| Crystal | Functional | Interfacial energy γ [J/m^2] |
|---|---|---|
| ScNi2Ga contact on 3C-SiC(001) | ML-DFT-r2SCAN | 1.27 |
| FeAl on Ge(111) | ML-DFT-r2SCAN | 0.83 |
| TiZn2 on InAlP2(110) | ML-DFT-r2SCAN | 0.43 |
| HfRh contact on Ga2AsSb(001) | ML-DFT-r2SCAN | 0.40 |
| Hf2Cu contact on AlGaSb2(001) | ML-DFT-r2SCAN | 0.32 |
| Pd on CdSe(0001) | ML-DFT-r2SCAN | 0.43 |
| HfNi2Si2 contact on ZnS(001) | ML-DFT-r2SCAN | 0.77 |
| AgZn contact on GaP(110) | ML-DFT-r2SCAN | 0.87 |
| Ti2In5 contact on Si(111) | ML-DFT-r2SCAN | 0.84 |
| Y3Au2 contact on O-terminated diamond(001) | ML-DFT-r2SCAN | -6.11 |
| HfH2 contact on Si(111) | ML-DFT-r2SCAN | 0.89 |
| LaPb3 contact on ZnO(10-10) | ML-DFT-r2SCAN | -1.58 |